Rough figures, taken from calculations and perturbed at random.

The dopant energy at the interface relative to that in bulk Al0.5Ga0.5As obtained with approximate DFT-r2SCAN for substitutional Sn on the Al or Ga site at the Al0.5Ga0.5As/GaAs(001) heterointerface (at a coverage of 0.78 × 10¹⁴ atoms cm⁻²) is about 0.03 eV.
The approximate DFT-r2SCAN result for the dopant energy at the interface relative to that in bulk Si0.75Ge0.25 of interstitial fluorine at the interface of Si0.75Ge0.25 grown on (001)-oriented silicon (at a coverage of 1.69 × 10¹⁴ atoms cm⁻²) (remark: the alloy is an ordered stand-in) is about -0.1 eV.
The dopant energy at the interface relative to that in bulk Si0.5Ge0.5 obtained with approximate DFT-r2SCAN for B_Ge or B_Si at the Si0.5Ge0.5/Ge(001) heterointerface (at a coverage of 1.55 × 10¹⁴ atoms cm⁻²) (remark: the alloy is an ordered stand-in) is about -0.20 eV.
Question: For Se_Ge or Se_Si at the interface between Si and the Si0.75Ge0.25(001) substrate (at a coverage of 1.66 × 10¹⁴ atoms cm⁻²) (remark: the alloy is an ordered stand-in), what is the interface segregation energy E_seg with respect to bulk Si in approximate DFT-HSE06? Answer: -0.09 eV.
For interstitial fluorine at the interface of Si0.5Ge0.5 grown on (001)-oriented germanium (at a coverage of 0.78 × 10¹⁴ atoms cm⁻²) (remark: the alloy is an ordered stand-in), we find the approximate DFT-r2SCAN interface segregation energy E_seg with respect to bulk Ge to be about -0.3 eV.
For reference, the approximate DFT-r2SCAN interface segregation energy E_seg with respect to bulk Si for the Na interstitial at the interface between Ge and the Si(110) substrate (at a coverage of 1.59 × 10¹⁴ atoms cm⁻²) is about -0.4 eV.
When the Si0.5Ge0.5/Si(111) heterostructure with an interfacial Ge or Si atom replaced by C (at a coverage of 1.95 × 10¹⁴ atoms cm⁻²) (remark: the alloy is an ordered stand-in) is treated with approximate DFT-r2SCAN, the dopant energy at the interface relative to that in bulk Si0.5Ge0.5 is about -0.1 eV.
Using approximate DFT-HSE06, we find that the dopant energy at the interface relative to that in bulk Si0.5Ge0.5 for interstitial sodium at the interface of Si0.5Ge0.5 grown on (110)-oriented silicon (at a coverage of 1.19 × 10¹⁴ atoms cm⁻²) (remark: the alloy is an ordered stand-in) is about 0.02 eV.
Within approximate DFT-r2SCAN, the dopant energy at the interface relative to that in bulk Si0.75Ge0.25 for N in place of Ge or Si at the interface of Si on Si0.75Ge0.25(001) (1.66×10¹⁴ per cm²) (remark: another sort of site lies lower; the alloy is an ordered stand-in; a nearly equal site gives another shift) comes to 0.07 eV.
With approximate DFT-HSE06, the interface segregation energy E_seg with respect to bulk Si for the Si0.5Ge0.5/Si(001) heterostructure with an interfacial Ge or Si atom replaced by Se (at a coverage of 1.69 × 10¹⁴ atoms cm⁻²) (remark: the alloy is an ordered stand-in) is about -0.1 eV.
Using approximate DFT-r2SCAN, we find that the interface segregation energy E_seg with respect to bulk Si for Sb_Ge or Sb_Si at the interface between Si and the Si0.75Ge0.25(001) substrate (at a coverage of 1.66 × 10¹⁴ atoms cm⁻²) (remark: the alloy is an ordered stand-in) is about 0.00 eV.
Density functional theory with approximate DFT-HSE06 puts the dopant energy at the interface relative to that in bulk GaN for Mn in place of Al or Ga at the interface of Al0.25Ga0.75N on GaN(0001) (2.85×10¹⁴ per cm²) at 0.01 eV.
